Neural-network predictions (not calculations).

InAs/Al0.75Ga0.25As0.4375Sb0.5625 on InAs(001) was studied in ML-HSE06 + spin-orbit coupling (remark: this method failed a lab check), where its valence band offset of InAs with respect to Al0.75Ga0.25As0.4375Sb0.5625 equals -0.2 eV.